Compound, Space group, Method, Minimum plasma frequency [eV]
Hf4Ta2Ga3N3, "C2/c, no. 15", ML-DFT-r2SCAN, 2.47
Nb3Se2S4, "C2/m, no. 12", ML-r2SCAN+rVV10, 0.89
ThCoSn3, "I4mm, no. 107", ML-DFT-r2SCAN, 2.40
CaZrCo, "Cmc2_1, no. 36", ML-DFT-r2SCAN, 1.52